NbAu2 on ZnO(000-1) by ML-r2SCAN with HSE06 band edges (remark: this method failed a lab check) → barrier height ΦBp 2.26 eV
Pd5B2 on top of GaN (000-1) by ML-r2SCAN with HSE06 band edges (remark: this method failed a lab check) → barrier height ΦBp 2.23 eV
CaSi on top of 6H-SiC (0001) by ML-r2SCAN with HSE06 band edges (remark: this method failed a lab check) → barrier height ΦBp 2.19 eV
ErSb on top of SiGe (001) by ML-r2SCAN with HSE06 band edges (remark: this method failed a lab check; 4f levels left out) → barrier height ΦBp 0.57 eV
VP4 on top of Ga2AsSb (001) by ML-r2SCAN with HSE06 band edges (remark: this method failed a lab check) → barrier height ΦBp 0.24 eV
ScCo on top of 6H-SiC (000-1) by ML-r2SCAN with HSE06 band edges (remark: this method failed a lab check) → barrier height ΦBp 1.48 eV
HfW2 on top of Si (110), with interfacial Te by ML-r2SCAN with HSE06 band edges (remark: this method failed a lab check) → barrier height ΦBp 0.87 eV
Hf5Ge3 on top of AlGaAs2 (001) by ML-r2SCAN with HSE06 band edges (remark: this method failed a lab check) → barrier height ΦBp 0.89 eV
ZrRu on top of AlGaN2 (0001) by ML-r2SCAN with HSE06 band edges (remark: this method failed a lab check) → barrier height ΦBp 2.92 eV
ZrPt3 on top of Ge (111) by ML-r2SCAN with HSE06 band edges (remark: this method failed a lab check) → barrier height ΦBp 0.03 eV
Pd3P on top of Si (110) by ML-r2SCAN with HSE06 band edges (remark: this method failed a lab check) → barrier height ΦBp 0.52 eV
PtSn2 on top of Ge (001) by ML-r2SCAN with HSE06 band edges (remark: this method failed a lab check) → barrier height ΦBp -0.03 eV
Mn3GaC on Si(001) by ML-r2SCAN with HSE06 band edges (remark: this method failed a lab check) → barrier height ΦBp 0.67 eV
ScGe on top of InGaAs2 (001) by ML-r2SCAN with HSE06 band edges (remark: this method failed a lab check) → barrier height ΦBp 0.80 eV
Nb3Ir on GaN(0001) by ML-r2SCAN with HSE06 band edges (remark: this method failed a lab check) → barrier height ΦBp 2.47 eV
Ti3Cu4 on top of 3C-SiC (001) by ML-r2SCAN with HSE06 band edges (remark: this method failed a lab check) → barrier height ΦBp 1.93 eV
CoAl on top of Si (001), with interfacial C by ML-r2SCAN with HSE06 band edges (remark: this method failed a lab check) → barrier height ΦBp 0.56 eV
RhBi on top of 4H-SiC (0001) by ML-r2SCAN with HSE06 band edges (remark: this method failed a lab check) → barrier height ΦBp 1.90 eV
CuAl2 on Si(001), with segregated Sr by ML-r2SCAN with HSE06 band edges (remark: this method failed a lab check) → barrier height ΦBp 0.80 eV
VPd3 on top of Si (110) by ML-r2SCAN with HSE06 band edges (remark: this method failed a lab check) → barrier height ΦBp 0.49 eV
Pt2Si on top of AlN (0001) by ML-r2SCAN with HSE06 band edges (remark: this method failed a lab check) → barrier height ΦBp 2.71 eV
Ta5Si3 on top of InGaAs2 (110) by ML-r2SCAN with HSE06 band edges (remark: this method failed a lab check) → barrier height ΦBp 0.64 eV
V3Si on top of AlN (000-1) by ML-r2SCAN with HSE06 band edges (remark: this method failed a lab check) → barrier height ΦBp 3.43 eV
MoP on top of GaAs (110) by ML-r2SCAN with HSE06 band edges (remark: this method failed a lab check) → barrier height ΦBp 0.67 eV
ScB12 on top of GaN (10-10) by ML-r2SCAN with HSE06 band edges (remark: this method failed a lab check) → barrier height ΦBp 2.55 eV
Nb3Te on top of 3C-SiC (110) by ML-r2SCAN with HSE06 band edges (remark: this method failed a lab check) → barrier height ΦBp 1.80 eV
V3Si on top of 4H-SiC (000-1) by ML-r2SCAN with HSE06 band edges (remark: this method failed a lab check) → barrier height ΦBp 1.87 eV
Hf5Sn3 on top of Si (111) by ML-r2SCAN with HSE06 band edges (remark: this method failed a lab check) → barrier height ΦBp 0.74 eV
Ta2AlC on β-Ga2O3(100) by ML-r2SCAN with HSE06 band edges (remark: this method failed a lab check) → barrier height ΦBp 4.14 eV
NiAl on top of AlN (10-10) by ML-r2SCAN with HSE06 band edges (remark: this method failed a lab check) → barrier height ΦBp 2.99 eV
HfGa3 on SiGe(001) by ML-r2SCAN with HSE06 band edges (remark: this method failed a lab check) → barrier height ΦBp 0.49 eV
SnP3 on Si(111) by ML-r2SCAN with HSE06 band edges (remark: this method failed a lab check) → barrier height ΦBp 0.81 eV